# Learned estimates of DFT results for known or invented materials (not simulated directly)

We ran ML-RPBE on the (011) surface of Ta7V2Cu14Si (Pm) and found that its E_ad of C using RPBE is 1.3 eV.
We ran ML-r²SCAN on non-crystalline tungsten zinc magnesium oxide (W0.64Zn0.28Mg0.08O2.28) (remark: a learned potential made the glass) and found that its total dielectric constant (electronic + ionic) is 11.